# Estimates from a network trained on simulations for real and hypothetical materials (not simulated directly)

Mn2Sb2S5 in C2/m, no. 12, Sb antisite on the Mn site (Sb_Mn) | ML-DD-RSH-CAM (remark: further charges may be stable) | ε(0/1-) − Ev 1.04 eV
BaSi2O5 in P1, no. 1, C substituting for O (C_O) | ML-r2SCAN with HSE06 band edges (remark: further charges may be stable) | ε(0/1-) − Ev 3.44 eV